# Output of a DFT surrogate for possibly hypothetical materials

Compound	Space group	Functional	Bulk modulus [GPa]
Ta5Nb4Rh	P4/mmm	ML-r2SCAN	201
AgBaLa4	C2/c, monoclinic	ML-r2SCAN	21.3
In2MgS2Se2	R-3m, rhombohedral	ML-r²SCAN+rVV10	34.6
Bi3Dy8I	P-43m, cubic	ML-r²SCAN+rVV10	60
Ga6NiRbRu6V2	Pm, monoclinic	ML-r²SCAN+rVV10	75
S4SrU2V	I222, orthorhombic	ML-r2SCAN	67
Ba16GeO17	P21/m, monoclinic	ML-r²SCAN+rVV10	69
La12Mo11O36	P1, triclinic	ML-r²SCAN+U	159
Cs3BaGdTe5Au2	R-3c	ML-r²SCAN+rVV10	24.5
CdMg2Se3	P63/m, hexagonal	ML-r2SCAN	41.9
Tm2AlCr3	P2/m	ML-r2SCAN	70
Ca2Zn2Ni2AgRh6	C2/c	ML-r2SCAN	141